Estimates from a network trained on simulations for real and hypothetical materials (not calculations)

BaVWSc in I4/mmm by ML-DFT (r2SCAN) → bulk modulus B 40 GPa
trigonal AlRhAg₂O₄ in P3̄m1 by ML-DFT (r2SCAN) → rigidity modulus 51 GPa
Rb3Sr2MoO6 in C2/m by ML-r²SCAN+U → electron effective mass 4 m_e
trigonal TiGa₂MgO₆ in P3̄m1 by ML-hybrid DFT (HSE06) → clamped-ion dielectric permittivity ε(∞) 4.0
rhombohedral NiSnB₂O₆ in R3̄, Si-for-B substitution by ML-r²SCAN with HSE06 band edges (remark: further charges may be stable) → donor level (1+/0) above Ev 4.2 eV
InGaAs₂(110)/ScGa₃ interface by ML-DFT (r2SCAN) → specific interface energy γi 0.4 J m-2
O-terminated diamond(110)/Rh₂Ge interface by ML-DFT (r2SCAN) → specific interface energy γi 1.8 J m-2
tetragonal InMn₂SbO₆ in I4 by ML-r²SCAN+U → bulk modulus B 148 GPa
wurtzite-stannite copper cadmium germanium selenide, paired Cu-on-Ge and Ge-on-Cu antisites, charge: 0 by ML-r²SCAN+rVV10 → swap energy ΔE_swap for two nearby atoms 1.7 eV
InSbO4 in P21/c, Hf on In's site by ML-hybrid DFT (HSE06) (remark: further charges may be stable) → acceptor level (0/1-) above Ev 3.2 eV
tetragonal NbHfONS₂ in P4̄b2 by ML-r²SCAN+rVV10 → electron effective mass 0.6 m_e
LuInO3 in R-3, (11-23) surface by ML-DFT (r2SCAN) → surface formation energy 1.4 J m-2
1L-h-BN contacted by Sn(100) by ML-r²SCAN+rVV10 → work of separation without relaxation 0.3 J m-2
triclinic As₂S₃ (arsenious sulfide) in P1̄ by ML-r²SCAN+rVV10 → hole effective mass 1.3 m_e
Ti6Ta2Mo in P-3 by ML-DFT (r2SCAN) → unscreened plasma frequency 2.6 eV
monoclinic Hf₇Ga₃ in C2/m by ML-DFT (r2SCAN) → estimated E_gap 0.0 eV
orthorhombic PtCu₅La in Pnma, (011) slab by ML-RPBE → RPBE adsorption energy of H -0.4 eV
cubic Ni₂W₄C in Fd3̄m by ML-DFT (r2SCAN) → E_f 0.0 eV per atom
triclinic Si₇GeTe₁₂S₄ in P1 by ML-r²SCAN and r²SCAN+rVV10 → static dielectric constant 8
Sc3Si5 on In2AsP(110) by ML-r²SCAN with HSE06 band edges (remark: this method failed a lab check) → barrier height ΦBn -0.2 eV
Ta₃Ni/a-HfO₂ interface by ML-DFT (r2SCAN) (remark: a learned potential made the glass; this method failed a lab check) → eWF 3.8 eV
In0.125Ga0.875As0.1875P0.8125/Al0.8125Ga0.1875P on GaAs(001) by ML-HSE06 + spin-orbit coupling (remark: this method failed a lab check) → CBM of the second layer relative to the first layer -0.4 eV
1L-PtSe₂ contacted by Au(111) by ML-r²SCAN+rVV10 with HSE06 band edges (remark: this method failed a lab check) → barrier height ΦBn 0.8 eV
melt-quenched amorphous SiO₂–Ta₂O₅–BaO–SrO (65.6 mol% SiO₂, 9.3 mol% Ta₂O₅, 16.4 mol% BaO, 8.7 mol% SrO) by ML-r²SCAN+rVV10 (remark: a learned potential made the glass) → elastic modulus 61 GPa
amorphous Si46Al41Ta13 oxynitride with 30% N by ML-DFT (r2SCAN) (remark: a learned potential made the glass) → ΔE_form -2.4 eV per atom
rhombohedral Cd₂SeTe in R3m, antisite Te on the Cd sublattice by ML-r²SCAN with HSE06 band edges (remark: further charges may be stable) → donor level (1+/0) above Ev 0.4 eV
OsPt/a-Al₂O₃ interface by ML-DFT (r2SCAN) (remark: a learned potential made the glass; this method failed a lab check) → eWF 5.1 eV
cubic FeNi₃(111)/hexagonal YSF(0001) stack by ML-r²SCAN+rVV10 (remark: this method failed a lab check) → W_sep 0.8 J m-2
melt-quenched amorphous Si₀.₅₅Al₀.₄₅O₁.₂N₀.₃₈ by ML-hybrid DFT (HSE06) (remark: a learned potential made the glass) → estimated energy gap including band tails 4.6 eV
InSb₀.₁₂₅P₀.₈₇₅/In₀.₁₈₇₅Al₀.₈₁₂₅As₀.₂₅Sb₀.₇₅, (001) orientation, at the in-plane lattice constant of InP by ML-HSE06 + spin-orbit coupling (remark: this method failed a lab check) → CBM of the second layer relative to the first layer 0.7 eV
tetragonal Zn₃Ag in P4̄m2 by ML-DFT (r2SCAN) → bulk modulus B 100 GPa
cubic Ni₄LiNa₃ in P2₁3 by ML-hybrid DFT (HSE06) → E_f 0.2 eV per atom